Formula  Theory  Remark  Separation work [J m-2]
Ti (0001)/Ti-terminated TiB$_2$ (0001) interface  ML-r2SCAN+rVV10  this method failed a lab check  4.74
Tl(0001) on ThO2(110) (fluorite structure)  ML-r2SCAN+rVV10  this method failed a lab check  0.66